BaCu2O14P4 in P-1 by ML-r²SCAN with spin–orbit coupling → spin-splitting parameter α of the valence band 0.0000 eV Å
CuEr2KSe4 in Cm by ML-r²SCAN (remark: 4f moments left out) → maximum local spin magnetic moment μ_spin within a sphere 0.57 μB
Ba2PtSb2 in C2/m by ML-r²SCAN → C66 21.9 GPa
C5Ta3V3Y2 in P4mm by ML-r²SCAN → Fermi-surface rms average of v_F 2.88 ×10⁵ m/s
W2Zn3Rh3 in Pmmm by ML-r²SCAN → net magnetic moment μ 0.000 μB/atom
Pu2Sn6PSe3S8 in P-4m2 by ML-r²SCAN+rVV10 → real part of the dielectric function at 633 nm 9.0
CuO6TeZn2 in P1 by ML-r²SCAN+U and HSE06 → refractive index 2.03
Ca3Ge2LaSi4Zn2 in P4mm by ML-r²SCAN → g(E_F) 0.239 per eV per atom
Al4As2O9 in Pbam by ML-r²SCAN → F_vib including zero-point energy at 1000 K -141 meV/atom
Co4NbW in F-43m by ML-r²SCAN → DOS at E_F 0.87 per eV per atom
SSe4Zn5 in R3m, Zn-site Li (Li_{Zn}), optimal growth conditions for forming the defect by ML-r²SCAN with HSE06 band edges (remark: further charges may be stable) → ΔE_f(q = +1) with the Fermi energy at the VBM 1.45 eV
AgCoF6Ni in C2/c by ML-r²SCAN+U → net magnetic moment μ 0.001 μB/atom